At the ML-r²SCAN + spin-orbit coupling level, SrCa3N2I2 (P3m1) shows a valence spin splitting of 2.42 meV.

According to ML-r²SCAN + spin-orbit coupling, Au2Li2TiS4 (C222) has a valence spin splitting of 16.72 meV.